Estimated by a model fitted to DFT

Within ML-predicted r²SCAN+rVV10, Pm-3m PdCu3(111) deposited on Pm-3m VIr3(100) is found to have a separation work of 4.52 J m-2.
Within ML-predicted r²SCAN+rVV10, Fm-3m YPo(100) deposited on P-42_1m AgYTe2(001) (remark: this method failed a lab check: work of separation) is found to have a separation work of 0.44 J m-2.
Within ML-predicted r²SCAN+rVV10, I4/mcm cobalt distannide (101) deposited on R-3c titanium(III) oxide (11-20) is found to have a separation work of 1.02 J m-2.
Within ML-predicted r²SCAN+rVV10, Pm-3m SmRh(110) deposited on Pm-3m YZn(111) is found to have a separation work of 2.62 J m-2.
Pm-3m AuZn(100) deposited on P6_3/mmc rhenium(10-10) was studied in ML-predicted r²SCAN+rVV10, where its separation work equals 3.28 J m-2.
R-3 ZnPdF6(01-12) deposited on P4_2/mnm magnesium fluoride (110) was studied in ML-predicted r²SCAN+rVV10, where its separation work equals 0.4 J m-2.
Im-3m iron(110) deposited on Pm-3m NbRh3(100) was studied in ML-predicted r²SCAN+rVV10, where its separation work equals 5.13 J m-2.
P63/mmc TiSe(10-10) on Cmcm Hf3AlN(010) was studied in ML-predicted r²SCAN+rVV10, where its separation work equals 2.41 J m-2.
I4/mcm Ta2Ni(211) deposited on P6_3/mmc Pt2Si3(0001) was studied in ML-predicted r²SCAN+rVV10, where its separation work equals 4.55 J m-2.
P4/mmm platinum manganese (101) deposited on Pm-3m ScRh3(111) was studied in ML-predicted r²SCAN+rVV10, where its separation work equals 4.29 J m-2.
Within ML-predicted r²SCAN+rVV10, R-3m PtCoO2(11-20) deposited on Pnma platinum silicide (101) is found to have a separation work of 2.33 J m-2.
Pm-3m ruthenium aluminide (110) deposited on Pa-3 copper disulfide (110) was studied in ML-predicted r²SCAN+rVV10, where its separation work equals 2.71 J m-2.
R-3m antimony telluride (0001) deposited on Fm-3m potassium sulfide (110) was studied in ML-predicted r²SCAN+rVV10, where its separation work equals 0.31 J m-2.
P6_3/mmc ZrNi3(10-10) deposited on Fm-3m lead selenide (111) was studied in ML-predicted r²SCAN+rVV10 (remark: this method failed a lab check: work of separation), where its separation work equals 2.07 J m-2.
Within ML-predicted r²SCAN+rVV10, P4/mcc tantalum tetratelluride (100) deposited on Im-3m chromium(100) is found to have a separation work of 1.72 J m-2.
Within ML-predicted r²SCAN+rVV10, Pm-3m AuZn(110) on C2/m Zn2V2O7(021) (remark: this method failed a lab check: work of separation) is found to have a separation work of 0.97 J m-2.
Within ML-predicted r²SCAN+rVV10, P4/mmm platinum manganese (110) deposited on Pm-3m Sc3InN(100) is found to have a separation work of 3 J m-2.
R-3m copper indium oxide (01-12) deposited on Cmcm CsCuO(110) was studied in ML-predicted r²SCAN+rVV10, where its separation work equals 0.5 J m-2.
P4_2/mnm molybdenum dioxide (100) deposited on R-3 calcium stannate (01-12) was studied in ML-predicted r²SCAN+rVV10 (remark: this method failed a lab check: work of separation), where its separation work equals 1.02 J m-2.
Within ML-predicted r²SCAN+rVV10, Fm-3m ytterbium(100) deposited on Pm-3m HfIr3(100) is found to have a separation work of 3.45 J m-2.
Pa-3 MgSe2(100) deposited on P4_2/mnm magnesium fluoride (100) was studied in ML-predicted r²SCAN+rVV10, where its separation work equals 0.72 J m-2.
Within ML-predicted r²SCAN+rVV10, P4/mbm Hf3Ge2(110) deposited on Fm-3m lead sulfide (110) (remark: this method failed a lab check: work of separation) is found to have a separation work of 2.11 J m-2.
F-43m titanium nickel tin (110) deposited on C2/m gallium oxide (100) was studied in ML-predicted r²SCAN+rVV10, where its separation work equals 1.29 J m-2.
Within ML-predicted r²SCAN+rVV10, P-62m palladium silicide (10-10) deposited on I4/mcm dihafnium silicide (101) is found to have a separation work of 3.88 J m-2.